# Estimates from a network trained on simulations for possibly hypothetical materials

When SnCu4Al10Zr4Hf3 (space group Cmmm) is calculated with ML-DFT-r2SCAN, the CIELAB lightness is 76.8.
We ran ML-DFT-r2SCAN on Ni5MoGe (space group P4/mmm) and found that its CIELAB lightness is 84.1.
When Mo4P3 (space group Pnma) is calculated with ML-DFT-r2SCAN, the CIELAB lightness is 78.0.
When BiSnCo2Ba2C (space group R-3m) is calculated with ML-DFT-r2SCAN, the CIELAB lightness is 69.7.
We ran ML-DFT-r2SCAN on In3ZnNi3 (space group R-3m) and found that its CIELAB lightness is 73.3.
When CaNa2Si4 (space group R-3m) is calculated with ML-DFT-r2SCAN, the CIELAB lightness is 68.1.
We ran ML-DFT-r2SCAN on Ta4Cu2SiB3W10 (space group R-3m) and found that its CIELAB lightness is 79.0.
When Pu2Ir2Zn (space group Immm) is calculated with ML-DFT-r2SCAN, the CIELAB lightness is 75.9.
We ran ML-r²SCAN+rVV10 on SnAuGeAs (space group R3m) and found that its CIELAB lightness is 71.1.
We ran ML-DFT-r2SCAN on Cu2Ag3F7 (space group I4/mmm) and found that its CIELAB lightness is 35.1.
We ran ML-DFT-r2SCAN on Hf4C2TeSe (space group P-6m2) and found that its CIELAB lightness is 73.0.
When SnAg4YSb2Te8 (space group C2/m) is calculated with ML-DFT-r2SCAN, the CIELAB lightness is 80.9.
We ran ML-DFT-r2SCAN on Co2AgS4 (space group Fd-3m) and found that its CIELAB lightness is 71.5.
We ran ML-DFT-r2SCAN on VEr2Al2 (space group Cmmm) and found that its CIELAB lightness is 76.3.
When Pd5In6Cd8Na3 (space group Pm-3m) is calculated with ML-DFT-r2SCAN, the CIELAB lightness is 85.4.
We ran ML-DFT-r2SCAN on Au10Ga3Zn2 (space group I4/mmm) and found that its CIELAB lightness is 90.1.
When Mg3Y8SiGe6 (space group C2/m) is calculated with ML-DFT-r2SCAN, the CIELAB lightness is 74.4.
When Al2HfGe (space group P4/mmm) is calculated with ML-DFT-r2SCAN, the CIELAB lightness is 80.9.
When Sc8C4Br (space group P4mm) is calculated with ML-DFT-r2SCAN, the CIELAB lightness is 65.6.
We ran ML-DFT-r2SCAN on MgMoTiCu (space group F-43m) and found that its CIELAB lightness is 80.5.
When Ag3LaBa2Si6 (space group Fm-3m) is calculated with ML-DFT-r2SCAN, the CIELAB lightness is 72.9.
We ran ML-DFT-r2SCAN on AgIrTiSc (space group F-43m) and found that its CIELAB lightness is 71.8.
When YTiSiNi17 (space group P4/mmm) is calculated with ML-DFT-r2SCAN, the CIELAB lightness is 82.5.
We ran ML-DFT-r2SCAN on La2Si3Ge5 (space group R-3m) and found that its CIELAB lightness is 79.3.
When GaCu2GeTe4 (space group I-42m) is calculated with ML-r²SCAN+rVV10, the CIELAB lightness is 63.2.
When Ir3Mg2Ge (space group Cmmm) is calculated with ML-DFT-r2SCAN, the CIELAB lightness is 75.4.
We ran ML-DFT-r2SCAN on AgSrBa4 (space group P4/mmm) and found that its CIELAB lightness is 76.3.
We ran ML-DFT-r2SCAN on Pd2TaSi2 (space group P4/nmm) and found that its CIELAB lightness is 76.8.
When PtCoGa2Zr8La4 (space group Immm) is calculated with ML-DFT-r2SCAN, the CIELAB lightness is 81.1.
We ran ML-DFT-r2SCAN on Al8Cu4SrSi (space group P4mm) and found that its CIELAB lightness is 73.0.
We ran ML-DFT-r2SCAN on Pd16BiSn3MnMg (space group C2/m) and found that its CIELAB lightness is 81.9.
We ran ML-DFT-r2SCAN on La2RhGa (space group P21/m) and found that its CIELAB lightness is 76.2.